Estimated by a model fitted to DFT

According to ML-estimated r2SCAN+rVV10, CuZn(110) on vanadium disilicide (11−21) (remark: this method has passed no lab check, and failed one on pairs that react) has an ideal work of separation of 2.3 J m⁻².
At the ML-estimated r2SCAN+rVV10 level, ytterbium(111) grown on tin(101) shows an ideal work of separation of 1.8 J m⁻².
According to ML-estimated r2SCAN+rVV10, Ru4Si3(001) grown on calcium tungstate (101) (remark: this method failed a lab check: work of separation) has an ideal work of separation of 0.9 J m⁻².
At the ML-estimated r2SCAN+rVV10 level, chromium(110) grown on zinc indium telluride (100) (remark: this method failed a lab check: work of separation) shows an ideal work of separation of 1.4 J m⁻².
According to ML-estimated r2SCAN+rVV10, calcium(100) grown on zirconium silicon sulfide (001) has an ideal work of separation of 1.4 J m⁻².
At the ML-estimated r2SCAN+rVV10 level, dicalcium germanide (100) grown on beryllium silicon nitride (010) shows an ideal work of separation of 1.7 J m⁻².
At the ML-estimated r2SCAN+rVV10 level, nickel(001) on niobium carbide (001) (remark: this method has passed no lab check, and failed one on pairs that react) shows an ideal work of separation of 3.4 J m⁻².
According to ML-estimated r2SCAN+rVV10, nickel arsenide (10-11) grown on gallium antimonide (110) (remark: this method failed a lab check: work of separation) has an ideal work of separation of 1.3 J m⁻².
According to ML-estimated r2SCAN+rVV10, CuPd(110) on tungsten dioxide (111) (remark: this method has passed no lab check, and failed one on pairs that react) has an ideal work of separation of 1.9 J m⁻².
At the ML-estimated r2SCAN+rVV10 level, Fm-3m MgSe(100) on Pm-3m K3OI(100) shows an ideal work of separation of 1.1 J m⁻².
According to ML-estimated r2SCAN+rVV10, samarium(0001) grown on yttrium tetraboride (100) has an ideal work of separation of 2.8 J m⁻².
At the ML-estimated r2SCAN+rVV10 level, Pd20Te7(01-12) grown on cubic lead titanate (100) (remark: this method failed a lab check: work of separation) shows an ideal work of separation of 0.9 J m⁻².
According to ML-estimated r2SCAN+rVV10, Fm-3m KBr(100) on I-43d Sc4C3(100) has an ideal work of separation of 0.6 J m⁻².
At the ML-estimated r2SCAN+rVV10 level, Fm-3m Ir(111) on Pbcn Mo2C(010) shows an ideal work of separation of 5.4 J m⁻².
At the ML-estimated r2SCAN+rVV10 level, Cmcm YSi(010) on P213 RuSi(110) (remark: this method failed a lab check: work of separation) shows an ideal work of separation of 2.8 J m⁻².
According to ML-estimated r2SCAN+rVV10, molybdenum phosphide (0001) grown on Pd5B2(100) has an ideal work of separation of 4.5 J m⁻².